Surrogate-model predictions for known or invented materials (not calculations).

cubic copper iridium zirconium oxide Cu3Ir4ZrO12 [Im-3] by ML-r2SCAN+U → elastic constant (C12) 181 GPa
monoclinic CaCrGe2O6 [P21/c] by ML-r2SCAN+U → distance to the next conduction band of its spin 0.93 eV
LaY2Mg3Rh2Ir [Amm2] by ML-r2SCAN meta-GGA → interband ε2 (5 eV) 5.54
monoclinic NaCuZnSiTe4 [C2/c] by ML-r2SCAN+rVV10 and r2SCAN → strongest infrared line 323 cm-1